ML-HSE06 predicts that the (011) DyFH6O6Si4 surface (space group C2/m) (from the bulk band edges) (remark: 4f levels left out) has a conduction band minimum below the vacuum level of 1.37 eV.
ML-r2SCAN predicts that Ge2Mn3N6Ti (space group Cmmm) has a Poisson ratio (ν) of 0.273.